To the reader: each result here is what a machine-learned model estimates the named functional would give, not a calculation or measurement. Some random noise has been added.

Checked the surrogate HSE06 binding energy (cost of moving the two defects far apart, all species neutral) for the first-neighbour pair formed by Ni on the Si sublattice and one Ca atom in place of a host Si atom in SiGe (F-43m) and got about 1.0 eV.
Method: surrogate HSE06; property: interstitial trapping energy; structure: a vacancy whose nearest neighbours include four Sb in Ge (Fd-3m) after capturing one Hf atom in an interstitial position (remark: all defects neutral); value: 1.64 eV.
Surrogate HSE06 | silicon containing Ta occupying one Si site and an empty Si lattice site as nearest neighbours (remark: all defects neutral) | defect-defect binding energy | about 3.36 eV
The surrogate HSE06 result for the incremental interstitial binding energy of the complex formed when one H atom in an interstitial position joins a vacant site bordered by three Ga in substitutional positions in germanium (remark: all defects neutral) is 2.3 eV.
Question: For a defect pair in SiGe (F-43m) with Pd occupying one Ge site next to Cu at an interstitial site (remark: all defects neutral), what is the pairwise binding energy in surrogate HSE06? Answer: about 1.81 eV.
Based on surrogate HSE06, the total neutral-cluster binding energy for the vacancy-dopant cluster Sn2Te2V in Si (Fd-3m) is estimated at 7.12 eV.
Within surrogate HSE06, the attachment energy (one extra neutral interstitial joining a neutral cluster, positive if bound) for one Zr atom in an interstitial position held at a vacancy whose nearest neighbours include one Se in Ge comes to 2.80 eV.
Based on surrogate HSE06, the stepwise interstitial binding energy for interstitial Ta attached to a monovacancy with three In substituted in its first shell in silicon (remark: all defects neutral) is estimated at 1.40 eV.
Modelling Te on a host lattice site directly beside Bi occupying one Si site in silicon with surrogate HSE06, one finds that the defect-pair binding energy (all species neutral, positive for attraction) is 0.4 eV.
We consider the nearest-neighbour configuration of the Br_Ge substitutional defect and B at a site normally held by Ge in SiGe, ordered as zinc blende (the real alloy is random), for which the surrogate HSE06 pair binding energy (energy of the isolated neutral defects minus that of the neutral pair) is 1.26 eV.
The surrogate HSE06 neutral-interstitial binding energy for a single O interstitial trapped by a cluster of two Al substituted next to a vacancy in germanium is 3.5 eV.
Based on surrogate HSE06, the pair binding energy for Be at a site normally held by Si as a nearest neighbour of the Zn_i defect in Si (Fd-3m) (remark: all defects neutral) is estimated at about 2.4 eV.
With exchange and correlation described by surrogate HSE06, the interstitial detachment energy (cost of moving the added interstitial far from the cluster, all species neutral) for silicon containing the Zn interstitial attached to a monovacancy with three Zn substituted in its first shell is 3.2 eV.
